ML-r²SCAN gives Sr₃La₄Fe₂Si₃S₁₃O₅ in P-1, no. 2 (temperature: 300 K) a lattice thermal conductivity of a polycrystal with 100 nm grains of 0.90 W/m·K.
ML-r²SCAN+U predicts that K₃Mn₂F₇ in C2, no. 5 (temperature: 300 K) has a lattice thermal conductivity of a polycrystal with 100 nm grains of 1.11 W/m·K.